1. Li on AlN(000-1): ML-r²SCAN with HSE06 band edges (remark: this method failed a lab check) electron Schottky barrier 2.39 eV
2. film of LaPd₃ on AlGaN₂(0001): ML-r²SCAN with HSE06 band edges (remark: this method failed a lab check) electron Schottky barrier 1.54 eV
3. RhSn2 on AlGaN2(000-1): ML-r²SCAN with HSE06 band edges (remark: this method failed a lab check) electron Schottky barrier 2.63 eV
4. film of Ru₂P on ZnO(0001): ML-r²SCAN with HSE06 band edges (remark: this method failed a lab check) electron Schottky barrier -0.21 eV
5. film of NbCr₂ on AlP(001): ML-r²SCAN with HSE06 band edges (remark: this method failed a lab check) electron Schottky barrier 0.62 eV
6. film of NiSi₂ on Ge(001): ML-r²SCAN with HSE06 band edges (remark: this method failed a lab check) electron Schottky barrier 0.57 eV
7. film of ScIr on H-terminated diamond(110): ML-r²SCAN with HSE06 band edges (remark: this method failed a lab check) electron Schottky barrier 4.78 eV
8. HfRh3 on Ga2AsSb(001): ML-r²SCAN with HSE06 band edges (remark: this method failed a lab check) electron Schottky barrier 0.18 eV
9. film of PtSb on β-Ga₂O₃(2̄01): ML-r²SCAN with HSE06 band edges (remark: this method failed a lab check) electron Schottky barrier 1.12 eV
10. film of ZrIr₂ on AlGaN₂(101̄0): ML-r²SCAN with HSE06 band edges (remark: this method failed a lab check) electron Schottky barrier 2.02 eV
11. film of HfNi₂Si₂ on GaSb(001): ML-r²SCAN with HSE06 band edges (remark: this method failed a lab check) electron Schottky barrier 0.48 eV
12. film of Pd on ZnO(0001̄): ML-r²SCAN with HSE06 band edges (remark: this method failed a lab check) electron Schottky barrier 0.64 eV
13. film of YIr₂ on 4H-SiC(0001): ML-r²SCAN with HSE06 band edges (remark: this method failed a lab check) electron Schottky barrier 1.47 eV
14. film of Mo₂B on 3C-SiC(110): ML-r²SCAN with HSE06 band edges (remark: this method failed a lab check) electron Schottky barrier 0.52 eV
15. film of NbS on SiGe(001): ML-r²SCAN with HSE06 band edges (remark: this method failed a lab check) electron Schottky barrier 0.55 eV
16. film of VPt₂ on AlAs(001): ML-r²SCAN with HSE06 band edges (remark: this method failed a lab check) electron Schottky barrier 0.96 eV
17. Cr on Ge(110): ML-r²SCAN with HSE06 band edges (remark: this method failed a lab check) electron Schottky barrier 0.46 eV
18. film of Hf₂Au on AlGaN₂(0001): ML-r²SCAN with HSE06 band edges (remark: this method failed a lab check) electron Schottky barrier 1.42 eV
19. Ni5Ga3 on H-terminated diamond(110): ML-r²SCAN with HSE06 band edges (remark: this method failed a lab check) electron Schottky barrier 4.91 eV
20. film of WRh₃ on diamond(111): ML-r²SCAN with HSE06 band edges (remark: this method failed a lab check) electron Schottky barrier 4.33 eV
21. film of NiP₃ on 4H-SiC(0001̄): ML-r²SCAN with HSE06 band edges (remark: this method failed a lab check) electron Schottky barrier 1.13 eV
22. film of RhTe on GaAs(001): ML-r²SCAN with HSE06 band edges (remark: this method failed a lab check) electron Schottky barrier 0.80 eV
23. film of TaRh₃ on GaSb(110): ML-r²SCAN with HSE06 band edges (remark: this method failed a lab check) electron Schottky barrier 0.42 eV
24. film of ScCu on BeTe(001): ML-r²SCAN with HSE06 band edges (remark: this method failed a lab check) electron Schottky barrier 1.22 eV
25. film of Os on CdZnTe₂(001): ML-r²SCAN with HSE06 band edges (remark: this method failed a lab check) electron Schottky barrier 0.93 eV
26. film of Ta₃Au on CdSe(0001): ML-r²SCAN with HSE06 band edges (remark: this method failed a lab check) electron Schottky barrier -0.44 eV
27. Er3Si5 on c-BN(001): ML-r²SCAN with HSE06 band edges (remark: this method failed a lab check; 4f levels left out) electron Schottky barrier 3.35 eV
28. film of NiAs₂ on Si(001), with Er segregation: ML-r²SCAN with HSE06 band edges (remark: this method failed a lab check; 4f levels left out) electron Schottky barrier 0.33 eV
29. film of W₂B on 4H-SiC(0001): ML-r²SCAN with HSE06 band edges (remark: this method failed a lab check) electron Schottky barrier 1.23 eV
30. CaGe on 3C-SiC(001): ML-r²SCAN with HSE06 band edges (remark: this method failed a lab check) electron Schottky barrier 0.40 eV
31. film of Zr₂Ga on diamond(001): ML-r²SCAN with HSE06 band edges (remark: this method failed a lab check) electron Schottky barrier 3.94 eV
32. film of Rh₂P on AlP(110): ML-r²SCAN with HSE06 band edges (remark: this method failed a lab check) electron Schottky barrier 0.73 eV